Calculated results with some random noise added

At the approximate r²SCAN level, vacancy-mediated Cl diffusion on the Se sublattice in zinc-blende ZnSe [F-43m] (3+ charge state) (remark: The guest and the vacancy have formal charges of one sign, so they may repel, and be kept together only by the definition) shows a migration barrier (in all three dimensions) of 1.44 eV.

At the approximate r²SCAN level, migration of the Ag interstitial in diamond-cubic carbon [Fd-3m] (1+ charge state) shows a migration barrier (in all three dimensions) of 3.96 eV.

At the approximate HSE level, vacancy-mediated Si diffusion on the Y sublattice in rhombohedral yttrium oxyfluoride [R-3m] (2- charge state) shows a migration barrier (within the (0 0 1) plane) of 2.7 eV.

According to approximate r²SCAN, migration of the Br interstitial in monoclinic hafnium dioxide [P2_1/c] (1+ charge state) has a migration barrier (within the (1 0 0) plane) of 1.72 eV.

At the approximate r²SCAN level, Ar migration by the interstitial mechanism in Ge [Fd-3m] (diamond-cubic, charge 0) shows a migration barrier (in all three dimensions) of 1.33 eV.

At the approximate r²SCAN level, migration of the Zr interstitial in wurtzite beryllia [P6_3mc] (2+ charge state) (remark: If the spin changes on the way, to 2 unpaired electrons, the barrier in r2SCAN could be as low as 1.98 eV) shows a migration barrier (within the (0 0 1) plane) of 1.65 eV.

According to approximate r²SCAN, migration of the La interstitial in ordered zinc-blende In0.5Ga0.5As [P-4m2] (3+ charge state) has a migration barrier (within the (0 0 1) plane) of 0.63 eV.

According to approximate HSE, H migration by the interstitial mechanism in TiO2 [I41/amd] (anatase, charge +1) has a migration barrier (within the (0 0 1) plane) of 0.54 eV.

According to approximate r²SCAN, vacancy-mediated S diffusion on the N sublattice in zinc-blende boron nitride [F-43m] (2+ charge state) has a migration barrier (in all three dimensions) of 7.28 eV.

According to approximate HSE, vacancy-mediated Ga diffusion on the Al sublattice in θ-aluminium oxide [C2/m] (3- charge state) has a migration barrier (along [0 1 0]) of 2.33 eV.

According to approximate r²SCAN, migration of the Cu interstitial in zinc-blende cadmium telluride [F-43m] (1+ charge state) has a migration barrier (in all three dimensions) of 0.12 eV.